Predictions of a model fitted to DFT for possibly hypothetical materials (not simulated directly).

Calculations on the (10-1) surface of Li3ScBr6 (space group C2) with ML-r2SCAN yield an adsorption energy of CO by r2SCAN of -0.44 eV.

With ML-RPBE, we obtain for TaV$_{3}$Zn$_{20}$Au$_{16}$(10$\bar{1}$2) (space group P6$_{3}$/mmc) an adsorption energy of O by RPBE of -1.03 eV.